formula, space group, theory, electronic permittivity
MgMnGa2O6, No. 146, ML-hybrid DFT (HSE06), 4.57